According to ML-DFT (r2SCAN), ScGa3O6 (space group Pna2_1) has a shear modulus G of 74 GPa.

According to ML-r2SCAN+rVV10, K2Mg3SnAs4 (space group Cm) has a shear modulus G of 19 GPa.

At the ML-r2SCAN+rVV10 level, Rb6U2TiTe6Cl3 (space group P-31m) shows a shear modulus G of 13 GPa.

At the ML-DFT-PBEsol level, Ti6Be2BC6 (space group R-3m) shows a shear modulus G of 194 GPa.